Surrogate-model predictions

P-6m2 MoP(10-10) deposited on F-43m GaAs(110) by estimated r2SCAN+rVV10 (remark: this method failed a lab check: work of separation) -> work of separation W_sep 1.1 J/m2
Nb(110) on B-ended TiB2(0001) (aluminium diboride structure) by estimated r2SCAN+rVV10 (remark: this method has passed no lab check, and failed one on pairs that react) -> work of separation W_sep 7 J/m2
Pm-3m Ti3AlC(111) deposited on Pm-3m LaPd3(111) by estimated r2SCAN+rVV10 -> work of separation W_sep 3.3 J/m2
C2/m TaTe2(20-1) on Pm-3m NbRh3(111) by estimated r2SCAN+rVV10 -> work of separation W_sep 1.8 J/m2